In place of calculations or measurements, all entries below give a machine-learned model's estimate of what the named method would yield. Some random noise has been added.

This section concerns one Sc atom in an interstitial position where Ru meets Ge(100) (remark: an idealized interface), whose best-site segregation energy in ML-predicted r2SCAN meta-GGA is about -2.0 eV.
[ML-predicted r2SCAN meta-GGA] The dopant segregation energy (positive if the dopant prefers the semiconductor interior to every interface site) for an interstitial Ta atom at the interface that Si(111) forms with TiNi2Ga (remark: an idealized interface) is about -1.1 eV.
Within ML-predicted r2SCAN meta-GGA, the segregation energy for Hf0.5Zr0.5O1.45N0.36 on Si(100) with a substitutional B atom at the interface (remark: an idealized interface; a learned potential made the glass) comes to -0.5 eV.
The ML-predicted r2SCAN meta-GGA result for the segregation energy per dopant atom of the ScB2/SiGe(100) interface with the Zn_i defect (remark: an idealized interface) is -2.0 eV.
Within the ML-predicted r2SCAN meta-GGA approximation, the interface segregation energy for In on a host lattice site placed at the Hf0.5Zr0.5O1.45N0.36-on-Si(100) interface (remark: an idealized interface; a learned potential made the glass) takes the value -0.29 eV.
This section concerns the Pt_i defect at the Ni3Sn4/Ge(110) interface (remark: an idealized interface), whose segregation energy (energy change on moving the dopant from inside the semiconductor to its most stable interface site) in ML-predicted r2SCAN meta-GGA is about -2.0 eV.
The short answer is that the ML-predicted r2SCAN meta-GGA segregation energy (dopant energy at the best interface site minus that inside the semiconductor) for the Ga-on-Si substitution at the SiGe(110) face beneath a layer of LaGe (remark: an idealized interface) is about -0.6 eV.
For Ga on the Si sublattice at the junction of Na and Si(100) (remark: an idealized interface), ML-predicted r2SCAN meta-GGA gives the segregation energy as -0.59 eV.
The predicted segregation energy (best interface site versus semiconductor bulk, negative values favour pile-up) for interstitial O at the interface that Si(110) forms with Ir2Si (Co2Si type) (remark: an idealized interface), using ML-predicted r2SCAN meta-GGA, is -0.99 eV.
